At the ML-r2SCAN+rVV10 with HSE06 band edges level, TiN(100)/Mg₂Sn(111) (remark: this method failed a lab check) shows an Ec − EF at the interface of 0.02 eV.
At the ML-r2SCAN+rVV10 with HSE06 band edges level, Al(100)/GdTaO₄(11-1) (remark: this method failed a lab check; 4f levels left out) shows an Ec − EF at the interface of 0.89 eV.
According to ML-r2SCAN+rVV10 with HSE06 band edges, WN(0001)/Y₃TaO₇(010) (remark: this method failed a lab check) has an Ec − EF at the interface of 1.83 eV.
At the ML-r2SCAN+rVV10 with HSE06 band edges level, NdSe(100)/tetragonal BaTiO₃(100) (remark: this method failed a lab check; 4f levels left out) shows an Ec − EF at the interface of 0.01 eV.
At the ML-r2SCAN+rVV10 with HSE06 band edges level, LaPt₂(100)/BeO(11-20) (remark: this method failed a lab check) shows an Ec − EF at the interface of 4.77 eV.
According to ML-r2SCAN+rVV10 with HSE06 band edges, Fm-3m Cu(111) on Fm-3m Li3Sb(110) (remark: this method failed a lab check) has an Ec − EF at the interface of 0.39 eV.
At the ML-r2SCAN+rVV10 with HSE06 band edges level, P4/mmm MnIr(110) on F-43m ErAuSn(110) (remark: this method failed a lab check; 4f levels left out) shows an Ec − EF at the interface of 0.12 eV.
According to ML-r2SCAN+rVV10 with HSE06 band edges, Co₂Al₉(101)/Ca₂Si(011) (remark: this method failed a lab check) has an Ec − EF at the interface of 0.39 eV.
At the ML-r2SCAN+rVV10 with HSE06 band edges level, Au(100)/cubic CdSe(110) (remark: this method failed a lab check) shows an Ec − EF at the interface of 0.17 eV.
At the ML-r2SCAN+rVV10 with HSE06 band edges level, Cu(100)/BaBr₂(100) (remark: this method failed a lab check) shows an Ec − EF at the interface of 1.84 eV.
According to ML-r2SCAN+rVV10 with HSE06 band edges, Fm-3m YH2(111) on Immm RbO(011) (remark: this method failed a lab check) has an Ec − EF at the interface of 2.47 eV.
According to ML-r2SCAN+rVV10 with HSE06 band edges, Cmmm Ta5B6(111) on P21/c La2Si2O7(011) (remark: this method failed a lab check) has an Ec − EF at the interface of 3.38 eV.
At the ML-r2SCAN+rVV10 with HSE06 band edges level, LaMg(110)/Fe₃Al₂Si₃(001) (remark: this method failed a lab check) shows an Ec − EF at the interface of 0.83 eV.
According to ML-r2SCAN+rVV10 with HSE06 band edges, Nb(110)/ScPtSb(110) (remark: this method failed a lab check) has an Ec − EF at the interface of 0.74 eV.
At the ML-r2SCAN+rVV10 with HSE06 band edges level, Fm-3m NbC(100) on R-3m RbDyS2(0001) (remark: this method failed a lab check; 4f levels left out) shows an Ec − EF at the interface of 2.91 eV.
According to ML-r2SCAN+rVV10 with HSE06 band edges, TaB₂(10-12)/BaAgSb(0001), lattice match 2 (remark: this method failed a lab check) has an Ec − EF at the interface of 0.73 eV.